ML estimates for known or invented materials (not calculations).

At the ML-HSE06 with spin–orbit coupling level, the Ge/In0.625Al0.375P0.6875Sb0.3125 heterojunction, coherently strained to (001)-oriented InP (remark: this method failed a lab check) shows a VBM of the first layer relative to the second layer of 0.6 eV.
According to ML-HSE06 with spin–orbit coupling, the InGaAs (In content 31.25%)/Al0.6875Ga0.3125As0.6875Sb0.3125 heterojunction, coherently strained to (001)-oriented InP (remark: this method failed a lab check) has a VBM of the first layer relative to the second layer of 0.1 eV.
According to ML-HSE06 with spin–orbit coupling, InP0.9375Sb0.0625/InAs0.25P0.75 on InP0.9375Sb0.0625(110) (remark: this method failed a lab check) has a VBM of the first layer relative to the second layer of 0.0 eV.
According to ML-HSE06 with spin–orbit coupling, In0.9375Ga0.0625As0.9375Sb0.0625/AlAs0.125Sb0.875 on InAs(001) (remark: this method failed a lab check) has a VBM of the first layer relative to the second layer of -0.1 eV.
According to ML-HSE06 with spin–orbit coupling, the Hg0.5625Cd0.3125Mg0.125Te/MgTe heterojunction, coherently strained to (001)-oriented CdTe (remark: this method failed a lab check) has a VBM of the first layer relative to the second layer of 0.9 eV.
At the ML-HSE06 with spin–orbit coupling level, the AlGaN (Al content 18.75%)/InGaN (In content 25%) heterojunction, coherently strained to (0001)-oriented AlN (remark: this method failed a lab check) shows a VBM of the first layer relative to the second layer of -0.5 eV.
At the ML-HSE06 with spin–orbit coupling level, the GaAs/In0.25Al0.1875Ga0.5625As0.125Sb0.875 heterojunction, coherently strained to (001)-oriented GaAs (remark: this method failed a lab check) shows a VBM of the first layer relative to the second layer of -1.0 eV.
At the ML-HSE06 with spin–orbit coupling level, the InAlP (In content 87.5%)/ZnCdSe (Zn content 50%) heterojunction, coherently strained to (110)-oriented InP (remark: this method failed a lab check) shows a VBM of the first layer relative to the second layer of 0.4 eV.
At the ML-HSE06 with spin–orbit coupling level, the InGaN (In content 6.25%)/InAlN (In content 6.25%) heterojunction, coherently strained to (10−10)-oriented GaN (remark: this method failed a lab check) shows a VBM of the first layer relative to the second layer of 0.6 eV.
At the ML-HSE06 with spin–orbit coupling level, the In0.5625Al0.1875Ga0.25As/AlGaSb (Al content 68.75%) heterojunction, coherently strained to (110)-oriented In0.25Al0.75As (remark: this method failed a lab check) shows a VBM of the first layer relative to the second layer of -0.7 eV.
According to ML-HSE06 with spin–orbit coupling, the Al0.75Ga0.25As0.875P0.125/In0.375Al0.625As0.125P0.875 heterojunction, coherently strained to (001)-oriented GaAs (remark: this method failed a lab check) has a VBM of the first layer relative to the second layer of 0.3 eV.
According to ML-HSE06 with spin–orbit coupling, the InAs/AlGaSb (Al content 87.5%) heterojunction, coherently strained to (001)-oriented InAs0.5625Sb0.4375 (remark: this method failed a lab check) has a VBM of the first layer relative to the second layer of -0.1 eV.
At the ML-HSE06 with spin–orbit coupling level, the In0.5625Al0.1875Ga0.25As/HgSe heterojunction, coherently strained to (001)-oriented In0.25Ga0.75As (remark: this method failed a lab check) shows a VBM of the first layer relative to the second layer of 0.0 eV.
According to ML-HSE06 with spin–orbit coupling, the GaAsP (P content 62.5%)/GaPSb (Sb content 18.75%) heterojunction, coherently strained to (110)-oriented GaAs (remark: this method failed a lab check) has a VBM of the first layer relative to the second layer of -0.2 eV.
According to ML-HSE06 with spin–orbit coupling, the SiGe (Ge content 6.25%)/SiGe (Ge content 71.875%) heterojunction, coherently strained to (001)-oriented Si (remark: this method failed a lab check) has a VBM of the first layer relative to the second layer of -0.7 eV.
At the ML-HSE06 with spin–orbit coupling level, the In0.75Ga0.25As0.4375P0.5625/InAlP (In content 68.75%) heterojunction, coherently strained to (001)-oriented ZnTe (remark: this method failed a lab check) shows a VBM of the first layer relative to the second layer of 0.3 eV.
According to ML-HSE06 with spin–orbit coupling, the CdSe/Zn0.25Cd0.125Mg0.625Se heterojunction, coherently strained to (001)-oriented InP (remark: this method failed a lab check) has a VBM of the first layer relative to the second layer of 0.6 eV.
At the ML-HSE06 with spin–orbit coupling level, the Al0.125Ga0.875As0.375P0.625/InPSb (Sb content 6.25%) heterojunction, coherently strained to (001)-oriented GaAs (remark: this method failed a lab check) shows a VBM of the first layer relative to the second layer of -0.2 eV.
According to ML-HSE06 with spin–orbit coupling, the GaAs/InAlP (In content 81.25%) heterojunction, coherently strained to (001)-oriented InP (remark: this method failed a lab check) has a VBM of the first layer relative to the second layer of 0.7 eV.
At the ML-HSE06 with spin–orbit coupling level, Al0.5Ga0.5P/GaAs on In0.1875Al0.8125As(001) (remark: this method failed a lab check) shows a VBM of the first layer relative to the second layer of -0.6 eV.
According to ML-HSE06 with spin–orbit coupling, Al0.25Ga0.75As/In0.3125Al0.6875As on GaAs(001) (remark: this method failed a lab check) has a VBM of the first layer relative to the second layer of 0.1 eV.
According to ML-HSE06 with spin–orbit coupling, the GaAsSb (Sb content 93.75%)/InAsP (P content 37.5%) heterojunction, coherently strained to (110)-oriented InAs (remark: this method failed a lab check) has a VBM of the first layer relative to the second layer of 0.7 eV.
At the ML-HSE06 with spin–orbit coupling level, the ZnSTe (Te content 81.25%)/HgCdSe (Hg content 56.25%) heterojunction, coherently strained to (110)-oriented GaSb (remark: this method failed a lab check) shows a VBM of the first layer relative to the second layer of 0.3 eV.
According to ML-HSE06 with spin–orbit coupling, the In0.375Ga0.625As0.875Sb0.125/InP heterojunction, coherently strained to (001)-oriented AlAs (remark: this method failed a lab check) has a VBM of the first layer relative to the second layer of 0.7 eV.
According to ML-HSE06 with spin–orbit coupling, the AlPSb (Sb content 81.25%)/In0.125Al0.4375Ga0.4375Sb heterojunction, coherently strained to (001)-oriented GaSb (remark: this method failed a lab check) has a VBM of the first layer relative to the second layer of -0.4 eV.
According to ML-HSE06 with spin–orbit coupling, Si0.5Ge0.4375Sn0.0625/Zn0.25Cd0.625Mg0.125S on Si0.5Ge0.5(001) (remark: this method failed a lab check) has a VBM of the first layer relative to the second layer of 1.8 eV.
At the ML-HSE06 with spin–orbit coupling level, the InGaP (In content 50%)/In0.125Al0.1875Ga0.6875As heterojunction, coherently strained to (001)-oriented InP (remark: this method failed a lab check) shows a VBM of the first layer relative to the second layer of -0.3 eV.
According to ML-HSE06 with spin–orbit coupling, the AlAsSb (Sb content 93.75%)/MgSe heterojunction, coherently strained to (110)-oriented ZnTe (remark: this method failed a lab check) has a VBM of the first layer relative to the second layer of 2.2 eV.
According to ML-HSE06 with spin–orbit coupling, the CdMgSe (Cd content 31.25%)/InGaAs (In content 68.75%) heterojunction, coherently strained to (001)-oriented InP (remark: this method failed a lab check) has a VBM of the first layer relative to the second layer of -1.4 eV.
According to ML-HSE06 with spin–orbit coupling, Hg0.625Cd0.375Te/In0.625Al0.375Sb on Zn0.125Cd0.875Te(001) (remark: this method failed a lab check) has a VBM of the first layer relative to the second layer of -0.1 eV.
According to ML-HSE06 with spin–orbit coupling, GaAs/Al0.625Ga0.375As on GaAs(110) (remark: this method failed a lab check) has a VBM of the first layer relative to the second layer of 0.4 eV.
At the ML-HSE06 with spin–orbit coupling level, the AlAsSb (Sb content 25%)/InAlAs (In content 31.25%) heterojunction, coherently strained to (110)-oriented GaSb (remark: this method failed a lab check) shows a VBM of the first layer relative to the second layer of 0.1 eV.